Rough figures, taken from calculations and perturbed at random

At the approximate HSE06 level, Sr on the Hf sublattice with La occupying one Zr site as its nearest neighbour in Hf0.5Zr0.5O2 in hafnia's polar orthorhombic form, with Hf and Zr in alternate (001) planes shows a binding energy of the complex formed via La_Zr(0) + Sr_Hf(0) → La_Zr–Sr_Hf(0) of 0.45 eV.
At the approximate HSE06 level, a nearest-neighbor pair of substitutional P on the Si sublattice and F in place of one O atom in alpha-quartz SiO2 (P3221) shows an association energy for F_O(-1) + P_Si(-1) → F_O–P_Si(-2) of 0.48 eV.
According to approximate HSE06, the nearest-neighbour configuration of one N atom in an interstitial position and substitutional Bi on the Si site in silicon has a binding energy associated with Bi_Si(+1) + N_i(0) → Bi_Si–N_i(+1) of 0.04 eV.
At the approximate HSE06 level, a complex of an extra, interstitial N atom and an extra, interstitial N atom in 4H-SiC (remark: N_i can rearrange into a lower defect) shows a binding energy (positive if they attract) (N_i(0) + N_i(0) → N_i–N_i(0)) of 2.71 eV.
According to approximate HSE06, a Nb atom occupying a Hf site paired with Si at a Hf site in monoclinic HfO2 (remark: some electrons of Si_Hf(-2) may be the host's own) has a binding energy at E_F = the conduction band's bottom of -0.45 eV.
At the approximate HSE06 level, a complex of a vacancy on the O sublattice and Hf occupying one Al site at nearest-neighbour separation in α-Al2O3 shows a neutral-state association energy of 1.62 eV.
According to approximate HSE06, Zn on the In site beside Mg replacing an In atom in bixbyite In2O3 has a binding energy (attraction positive) for Mg_In(-1) + Zn_In(-1) → Mg_In–Zn_In(-2) of -0.34 eV.
According to approximate HSE06, substitutional F on the N sublattice next to Mg substituting for Ga in wurtzite GaN (P63mc) has a binding energy of the neutral pair of 3.64 eV.
At the approximate HSE06 level, strontium in place of one zirconium atom beside carbon replacing an oxygen atom in monoclinic ZrO2 (remark: C_O–Sr_Zr(+4) is lower with its parts further apart; the host may rearrange around C_O–Sr_Zr(+4); C_O–Sr_Zr(+4) may not be converged) shows a complex binding energy with E_F at mid-gap of 2.36 eV.
According to approximate HSE06, a complex of the Na-on-Zn substitution and the F_O substitutional defect at nearest-neighbour separation in wurtzite ZnO (remark: a level of Na_Zn may be missing) has a fixed-charge binding energy for F_O(+1) + Na_Zn(-1) → F_O–Na_Zn(0) of 0.92 eV.
At the approximate HSE06 level, the nearest-neighbour pair of the Y_Al substitutional defect and a single Si atom replacing Al in wurtzite AlN shows a binding energy when E_F lies at mid-gap of 0.44 eV.
According to approximate HSE06, Al substituting for Ge in the first coordination shell of a single Si atom replacing Ge in rutile GeO2 has a binding energy in the neutral charge state of 0.32 eV.